Neural-network predictions for known or invented materials (not calculations).

Calculations on MgB$_{12}$ (space group No. 225) with ML-r2SCAN meta-GGA yield a formation enthalpy of 0.0 eV atom⁻¹. With ML-r²SCAN on a learned potential's paths, we obtain for interstitial La diffusion in AlLaS$_{3}$ (space group No. 70) (ion charge: 3, path: the easiest) an activation energy for migration of 1.5 eV. Calculations on Cu$_{2}$Sc$_{3}$Si$_{4}$ (space group No. 12) with ML-r2SCAN meta-GGA yield an estimated band gap of 0.0 eV. With ML-r2SCAN meta-GGA, we obtain for the Cu–Ge antisite pair in CuPt$_{5}$Ge$_{3}$ (space group No. 193) (charge: 0) a ΔE for site exchange of a nearby atom pair of 0.5 eV. With ML-r2SCAN meta-GGA, we obtain for amorphous Sr29As28Mg27Sc16 oxide (remark: a learned potential made the glass) an estimated band gap (tail states included) of 3.8 eV. With ML-r²SCAN+rVV10, we obtain for Hf-Te-La-O glass (cation ratio Hf:Te:La = 71:21:8) (remark: a learned potential made the glass) a formation energy of -3.2 eV atom⁻¹. With ML-r²SCAN+rVV10, we obtain for HfGaZnN$_{3}$ (space group No. 4) an estimated band gap of 2.8 eV. Calculations on a (120) slab of Ca$_{8}$Gd$_{3}$BiSb$_{3}$PtO$_{24}$ (space group No. 14) with ML-r2SCAN meta-GGA yield a surface energy per unit area of 1.2 J m⁻². With ML-r²SCAN+rVV10, we obtain for a MoB$_{2}$(10$\bar{1}$4) (R$\bar{3}$m)/Ni$_{3}$P(110) (I$\bar{4}$) stack (remark: this method failed a lab check) an ideal work of separation (W$_{sep}$) of 3.1 J m⁻². With ML-r2SCAN meta-GGA, we obtain for Pt$_{3}$In$_{7}$ (space group No. 186) a ħω_p of 3.9 eV. Calculations on melt-quenched amorphous La₀.₈₃Hf₀.₁₇OxNy (N/(N+O) = 0.1) with ML-r²SCAN with HSE06's shift (remark: a learned potential made the glass; this method failed a lab check) yield an estimated optical band gap E$_{g}$ from the Tauc plot of 3.6 eV. With ML-r2SCAN meta-GGA, we obtain for a dilute Bi dopant in Fe (space group No. 194) a solution energy referenced to the solute's elemental chemical potential of 2.5 eV. With ML-r2SCAN meta-GGA, we obtain for GaCoGe (space group No. 156) a ħω_p of 5.0 eV. Calculations on P on Si's site in SiC (space group F-43m) with an ML model of the study of a defect (r²SCAN, against HSE06's band edges) (remark: further charges may be stable) yield a defect formation energy at mid-gap under the most favorable growth conditions of -0.4 eV. With ML-r²SCAN+rVV10, we obtain for Sn$_{2}$O (space group No. 66) a formation enthalpy of -0.8 eV atom⁻¹. Calculations on La$_{12}$Ca$_{3}$Ge$_{3}$As$_{3}$N$_{4}$ (space group No. 63) with ML-r2SCAN meta-GGA yield a ρ(300 K) of 147 μΩ·cm.